According to ML-r2SCAN+rVV10 shifted to the HSE06 gap, Mo3Se2Te4 in P-6m2 has an E_onset (direct absorption, α = 10/μm) of 1.61 eV.
At the ML-r2SCAN shifted to the HSE06 gap level, Cs2F12Hf2LiNa in Cm shows an E_onset (direct absorption, α = 10/μm) of 9.74 eV.
At the ML-r2SCAN+rVV10 shifted to the HSE06 gap level, AsB3GeSe5Sn in P2_1/c shows an E_onset (direct absorption, α = 10/μm) of 2.46 eV.
At the ML-r2SCAN+U shifted to the HSE06 gap level, MgNi9O10 in P-1 shows an E_onset (direct absorption, α = 10/μm) of 4.93 eV.